Machine-learning estimates, not calculations

A defect pair of an As dopant on a Hf site and an interstitial Ni atom (As_{Hf}–Niᵢ) in monoclinic hafnium oxide was studied in ML-estimated HSE06 (remark: shallow levels aren't counted), where its (0/+) defect level above the top of the valence band equals 3.1 eV.

Within estimated HSE06, a defect pair of a Mg dopant on an In site and an interstitial Na atom (Mg_{In}–Naᵢ) in bixbyite indium oxide (remark: shallow levels aren't counted) is found to have a (0/+) defect level above the top of the valence band of 0.37 eV.

Within ML-estimated HSE06, a defect pair of a P dopant on a Ga site and an As-site vacancy (P_{Ga}–V_{As}) in ZB gallium arsenide (remark: shallow levels aren't counted) is found to have a (+/2+) defect level above the top of the valence band of 0.15 eV.

Within ML-HSE06, a defect pair of an interstitial Co atom and an interstitial vanadium atom in alpha-gallium nitride (remark: shallow levels aren't counted) is found to have a (4+/5+) defect level above the top of the valence band of 0.48 eV.

Within ML-HSE06, F on O's site next to interstitial Co in cubic Y2O3 [Ia-3] (remark: shallow levels aren't counted) is found to have a (+/2+) defect level above the top of the valence band of 3.89 eV.

Within ML-estimated HSE06, a defect pair of a Zr dopant on an Al site and an interstitial Cu atom (Zr_{Al}–Cuᵢ) in alpha-alumina [R3̄c, #167] (remark: shallow levels aren't counted) is found to have a (0/+) defect level above the top of the valence band of 6.22 eV.

A defect pair of an Al dopant on a Mg site and an interstitial N atom (Al_{Mg}–Nᵢ) in B1 magnesium oxide was studied in surrogate HSE06 (remark: shallow levels aren't counted), where its (+/2+) defect level above the top of the valence band equals 1.79 eV.

Within ML-predicted HSE06, Hf on Si's site next to Li on Si's site in α-quartz SiO2 [P3221] (remark: shallow levels aren't counted) is found to have a (2-/-) defect level above the top of the valence band of 4.46 eV.

B on C's site next to interstitial O in C [Fd-3m] was studied in ML-HSE06 (remark: shallow levels aren't counted), where its (-/0) defect level above the top of the valence band equals 1.14 eV.

A complex of P on the N site and Cu on the B site in h-BN [P6₃/mmc] was studied in ML-predicted HSE06 (remark: shallow levels aren't counted), where its (0/+) defect level above the top of the valence band equals 1.66 eV.

Cl on O's site next to Se on O's site in beta-Ga2O3 [C2/m] was studied in ML-predicted HSE06 (remark: shallow levels aren't counted), where its (3+/5+) defect level above the top of the valence band equals 0.47 eV.

Ga on N's site next to Mg on Al's site in wurtzite AlN [P63mc] was studied in estimated HSE06 (remark: shallow levels aren't counted), where its (2+/3+) defect level above the top of the valence band equals 1.53 eV.

Within surrogate HSE06, a defect pair of a Mg dopant on a Mo site and a P dopant on a S site (Mg_{Mo}–P_{S}) in 2H-molybdenum disulfide (remark: shallow levels aren't counted) is found to have a (-/0) defect level above the top of the valence band of 0.23 eV.

A defect pair of an Y dopant on a Hf site and interstitial O (Y_{Hf}–Oᵢ) in HfZrO₄ (HZO) [Pc, #7] (ordered alloy structure) was studied in surrogate HSE06 (remark: shallow levels aren't counted), where its (3-/-) defect level above the top of the valence band equals 2.4 eV.

Within estimated HSE06, B on Si's site next to F on Si's site in 3C-SiC [F-43m] (remark: shallow levels aren't counted) is found to have a (-/0) defect level above the top of the valence band of 2.18 eV.

Within estimated HSE06, a defect pair of a Li dopant on a La site and a Na dopant on an Al site (Li_{La}–Na_{Al}) in rhombohedral lanthanum aluminate (remark: shallow levels aren't counted) is found to have a (2-/-) defect level above the top of the valence band of 0.96 eV.

A defect pair of a C dopant on a Ga site and a K dopant on a Ga site (C_{Ga}–K_{Ga}) in gallium antimonide-I was studied in surrogate HSE06 (remark: shallow levels aren't counted), where its (-/0) defect level above the top of the valence band equals 0.19 eV.

Within surrogate HSE06, a defect pair of an Al dopant on an In site and a Ga-site vacancy (Al_{In}–V_{Ga}) in InGaZnO₄ (IGZO) [P2/m, #10] (ordered alloy structure) (remark: shallow levels aren't counted) is found to have a (0/+) defect level above the top of the valence band of 0.5 eV.

Within surrogate HSE06, a defect pair of a Ti dopant on a Si site and a Ti dopant on a Si site (Ti_{Si}–Ti_{Si}) in β-silicon nitride (remark: shallow levels aren't counted) is found to have a (-/0) defect level above the top of the valence band of 3.34 eV.

Within ML-predicted HSE06, a defect pair of a Ga dopant on a N site and a Sc dopant on a Si site (Ga_{N}–Sc_{Si}) in sinoite (disilicon dinitride oxide) (remark: shallow levels aren't counted) is found to have a (-/0) defect level above the top of the valence band of 3.18 eV.

A defect pair of a Ga dopant on a Be site and an interstitial Cr atom (Ga_{Be}–Crᵢ) in wurtzite beryllium oxide was studied in estimated HSE06 (remark: shallow levels aren't counted), where its (3+/4+) defect level above the top of the valence band equals 1.2 eV.

Hf on Ti's site next to Lu on Ti's site in rutile TiO2 [P42/mnm] was studied in estimated HSE06 (remark: shallow levels aren't counted), where its (-/0) defect level above the top of the valence band equals 0.38 eV.

Within ML-predicted HSE06, a defect pair of a Te dopant on an O site and an interstitial F atom (Te_{O}–Fᵢ) in cubic scandium oxide (remark: shallow levels aren't counted) is found to have a (3+/5+) defect level above the top of the valence band of 0.38 eV.

Within ML-HSE06, a defect pair of substitutional Ag and substitutional Ag (Ag_{Si}–Ag_{Si}) in diamond cubic silicon (remark: shallow levels aren't counted) is found to have a (2-/-) defect level above the top of the valence band of 1.05 eV.

Within ML-HSE06, a defect pair of an As dopant on a Zr site and an In dopant on a Zr site (As_{Zr}–In_{Zr}) in monoclinic zirconia (remark: shallow levels aren't counted) is found to have a (+/2+) defect level above the top of the valence band of 0.35 eV.

Within surrogate HSE06, a defect pair of an Ag dopant on a Ga site and a Si dopant on a Ga site (Ag_{Ga}–Si_{Ga}) in zinc-blende gallium phosphide [F4̄3m, #216] (remark: shallow levels aren't counted) is found to have a (0/+) defect level above the top of the valence band of 0.04 eV.

A defect pair of a Ta dopant on a La site and a Ti dopant on a La site (Ta_{La}–Ti_{La}) in hexagonal lanthanum oxide was studied in ML-estimated HSE06 (remark: shallow levels aren't counted), where its (2+/3+) defect level above the top of the valence band equals 3.81 eV.